Estimates only: a machine-learned model predicted what each named method would give, and no value below is a calculation or measurement. Some random noise has been added.

For a vacancy–C defect pair (Vac(O)–C(i)) in rutile (TiO2), the binding energy (positive if they attract) (between neutral defects) expected from estimated DFT-HSE06 is about 1.37 eV.
Here the binding energy (neutral pair relative to its separate neutral parts, positive if bound) for Br on the Se sublattice and the Se vacancy side by side in monolayer MoSe2 is given by estimated DFT-HSE06 as 1.11 eV.
If estimated DFT-HSE06 is used for a complex of a substitutional Mg impurity at the Cu site and a substitutional Nb impurity at the Cu site in Cu2O (Pn-3m), the resulting binding energy (positive if they attract) (between neutral defects) is about 1.2 eV.
Question: For interstitial H next to interstitial Hf in α-Al2O3 (R-3c), what is the pairing energy (> 0 is attractive) for neutral pair from neutral constituents in estimated DFT-HSE06? Answer: 3.3 eV.
Note that the estimated DFT-HSE06 association energy (positive means attraction) for neutral defects for a Mg atom occupying an In lattice site neighboring a Fe interstitial defect in zinc-blende indium phosphide (No. 216) is 1.5 eV.
The E<sub>bind</sub> for neutral defects (positive if bound) for the complex formed by a silver interstitial and tantalum incorporated on the boron sublattice in h-BN, according to estimated DFT-HSE06, is 1.5 eV.
For a complex of Re replacing B and P replacing B in h-boron nitride (P6₃/mmc, no. 194), we find the estimated DFT-HSE06 association energy (neutral pair from neutral constituents, energy released on pairing) to be about 2.31 eV.
The estimated DFT-HSE06 prediction for the binding energy (positive if they attract) (between neutral defects) of Sr on Al's site next to interstitial B in wurtzite AlN (P63mc) is 5.06 eV.
Method: estimated DFT-HSE06; property: binding energy (positive if they attract) (between neutral defects); structure: F on As's site next to Ni on Al's site in zinc-blende AlAs (F-43m); value: about 1.11 eV.
The short answer is that the estimated DFT-HSE06 pairing energy (neutral pair from neutral constituents, isolated defects minus complex) for a complex of an interstitial lithium atom and a calcium-on-silicon substitution in zinc-blende SiC is about 2.4 eV.
For the binding energy for neutral pair from neutral constituents (> 0 is attractive) of Cd on Sc's site next to interstitial B in cubic Sc2O3 (Ia-3), estimated DFT-HSE06 yields 5.3 eV.
Estimated DFT-HSE06 | the Au–Pd complex (AuTi–PdTi) in rutile TiO2 (P4_2/mnm) | complex binding energy (positive if bound) for neutral defects | 0.4 eV
The estimated DFT-HSE06 number for the defect binding energy (pair and separate parts all uncharged, positive means bound) of the nearest-neighbour pair of the Pt_Mo substitutional defect and Zr at a site normally held by Mo in monolayer MoS2 is about 0.8 eV.
